Estimated by a model fitted to DFT

Calculations on the Ca (001)–B-terminated ScB₂ (11−21) (aluminium diboride structure) interface with estimated r2SCAN+rVV10 (remark: this method has passed no lab check, and failed one on pairs that react) yield an ideal work of separation (W_sep) of 2.56 J/m2. With estimated r2SCAN+rVV10, we obtain for ZrC (100) with a NiSb (0001) overlayer a separation work of 3.02 J/m2. Calculations on rhombohedral BaTiO₃ (11-20) with a BaMg₂As₂ (0001) overlayer with estimated r2SCAN+rVV10 yield a separation work of 0.97 J/m2. Calculations on K₂Se₃ (010) with a RuAl (100) overlayer with estimated r2SCAN+rVV10 (remark: this method failed a lab check: work of separation) yield a separation work of 3.26 J/m2.